Q: What does ML-r²SCAN+U give for the Te₂SiO₄ (010) surface (space group Pbam, #55) (from the bulk band edges)?
A: The VBM depth below vacuum is 5.14 eV.

Q: What does ML-r²SCAN+rVV10 give for the (120) surface of BiGaSe3 (space group Ama2) (from the bulk band edges)?
A: The VBM depth below vacuum is 5.90 eV.

Task: estimate the ML-r²SCAN result for the NaRaY(BO₃)₂ (213̄4) surface (space group R3̄, #148) (from the bulk band edges).
Answer: VBM depth below vacuum 5.38 eV

Task: estimate the ML-r²SCAN result for the (11-1) surface of PbO2 (space group P21/c) (from the bulk band edges).
Answer: VBM depth below vacuum 7.42 eV

Task: estimate the ML-HSE06 result for the (10-11) surface of K4ZnAs2 (space group R-3m) (from the bulk band edges).
Answer: VBM depth below vacuum 2.63 eV

Q: What does ML-HSE06 give for the (0001) face of calcium vanadium oxide CaVO₃ (space group R3̄, #148) (from the bulk band edges)?
A: The VBM depth below vacuum is 3.54 eV.

Q: What does ML-HSE06 give for the (011) surface of BaB2O4 (space group P21/c) (from the bulk band edges)?
A: The VBM depth below vacuum is 6.89 eV.

Task: estimate the ML-r²SCAN+rVV10 result for the (001) surface of Na5Se2I (space group I4/mcm) (from the bulk band edges).
Answer: VBM depth below vacuum 4.70 eV

Q: What does ML-HSE06 give for the C₈H₈S₄ (001) surface (space group P2₁/c, #14) (from the bulk band edges)?
A: The VBM depth below vacuum is 5.68 eV.

Task: estimate the ML-HSE06 result for the GeSi₂ (022̄1) surface (space group R3̄m, #166) (from the bulk band edges).
Answer: VBM depth below vacuum 5.02 eV

Task: estimate the ML-r²SCAN result for the (001) surface of C12H11N3OS (space group P-1) (from the bulk band edges).
Answer: VBM depth below vacuum 5.39 eV

Task: estimate the ML-HSE06 result for the (101̄1) face of sodium thorium fluoride Na₂ThF₆ (space group P321, #150) (from the bulk band edges).
Answer: VBM depth below vacuum 10.72 eV

Q: What does ML-r²SCAN give for the (001) surface of LaTaSe4 (space group P-1) (from the bulk band edges)?
A: The VBM depth below vacuum is 6.07 eV.

Task: estimate the ML-r²SCAN+U result for the (001) surface of Sr2MnMo2O7 (space group P-421m) (from the bulk band edges).
Answer: VBM depth below vacuum 2.27 eV

Task: estimate the ML-HSE06 result for the AsGeTe₃ (0001) surface (space group R3̄, #148) (from the bulk band edges).
Answer: VBM depth below vacuum 4.92 eV

Task: estimate the ML-r²SCAN result for the CaSn(PO₄)₂ (001) surface (space group C2/m, #12) (from the bulk band edges).
Answer: VBM depth below vacuum 5.32 eV